Ag (I4₁/amd), dilute solid solution of sulfur
functional: ML-r²SCAN
enthalpy of solution from the pure element: 0.32 eV

Sr₂ZnSn₂OS₆ (P4̄2₁m)
functional: ML-r²SCAN
static dielectric constant κ: 10.0

crystalline Mo₃W/a-HfO₂ interface
functional: ML-r²SCAN
remark: a learned potential made the glass
rigid work of separation: 2.57 J m⁻²

Sc₂Zn₃Sn₃ (P6₃/mcm), (0001) face
functional: ML-r²SCAN
WF: 3.99 eV

Li₂(OH)I (Pnma)
functional: ML-r²SCAN
isotropic average of the lattice thermal conductivity tensor at room temperature without isotopic disorder (phonon Boltzmann equation, r2SCAN meta-GGA): 1.57 W/mK

BaU7GaAs5S2 (Pmma)
functional: ML-r2SCAN+rVV10
estimated electronic band gap: 0.00 eV

ZnMoH₁₀C₉O₉ (C2)
functional: ML-HSE06
estimated electronic band gap: 3.74 eV

monolayer MoSe2 on Ta2Se
functional: ML-r2SCAN+rVV10 with HSE06 band edges
remark: this method failed a lab check
Schottky barrier to the conduction band: 0.29 eV

In0.0625Ga0.9375As/Cd0.125Mg0.875S0.9375Se0.0625 on InP(001)
functional: ML-HSE06 with spin–orbit coupling
remark: this method failed a lab check
conduction-band offset (Cd₀.₁₂₅Mg₀.₈₇₅S₀.₉₃₇₅Se₀.₀₆₂₅ minus In₀.₀₆₂₅Ga₀.₉₃₇₅As): 0.78 eV

ordered Ba₀.₂₅Sr₀.₇₅O (Pm3̄m), Rb-for-Sr substitution
functional: an ML model of the study of a defect (r2SCAN, against HSE06's band edges, with one trapped carrier's self-interaction removed)
remark: further charges may be stable
defect formation enthalpy at mid-gap E_F under the growth conditions most favourable to the defect: -0.70 eV

Y₄In₃Ni₂₁Ge₂₄ (P2/c), (011) face
functional: an ML model of the study of adsorption in HSE06+D4 (starting from r2SCAN's structures)
O adsorption energy (HSE06+D4): -0.40 eV

a-Ge₁₆Se₃₁Si₁₁Te₄₂
functional: an ML model of a learned potential
density: 4.46 g/cm³

monoclinic Cu₂GeSe₃(010)/cubic BaSnO₃(100) interface
functional: ML-r2SCAN+rVV10
remark: this method failed a lab check
interface separation energy: 1.00 J m⁻²

amorphous Sn58Zr26In8Ba8 oxide
functional: ML-r2SCAN+rVV10
remark: a learned potential made the glass
modulus of elasticity in tension: 116 GPa

Na₂Cr₃Hf₄Si₃O₂₄ (C2)
functional: ML-r²SCAN
optical permittivity ε_opt: 3.58

Zn3B2WN6 (P-1)
functional: ML-r²SCAN
optical dielectric constant calculated with r2SCAN: 5.39

W₃Zr/a-SiO₂ interface
functional: ML-r²SCAN
remark: a learned potential made the glass; this method failed a lab check
gate electrode EWF: 3.86 eV

stack with a mixed oxide of tellurium (75%) and magnesium (25%) between amorphous SiO₂ and amorphous HfO₂
functional: ML-r²SCAN
remark: a learned potential made the glass; this method failed a lab check; the HfO2 is largely crystalline
V_t shift: -0.727 V

In0.5Ga0.5As/Hg0.5Cd0.5S on InAs(001)
functional: ML-HSE06 with spin–orbit coupling
remark: this method failed a lab check
valence-band offset (In₀.₅Ga₀.₅As minus Hg₀.₅Cd₀.₅S): 0.82 eV

YHfIrO₆ (P3̄1c), interstitial O
functional: ML-r2SCAN with HSE06 band edges
remark: further charges may be stable
(+1/0) defect level above the top of the valence band: 0.62 eV

K₃La₂SmW₆O₂₄ (C2/m)
functional: ML-r²SCAN
static dielectric constant κ: 13.9

Ca₄Ni₅ (Pbam)
functional: ML-r²SCAN
plasma energy: 2.46 eV

fcc Nb, dilute solid solution of iridium
functional: ML-r²SCAN
enthalpy of solution from the pure element: -1.90 eV

BaSeO₄ (Pbcn), interstitial O
functional: ML-HSE06
remark: further charges may be stable
(+1/0) defect level above the top of the valence band: 1.86 eV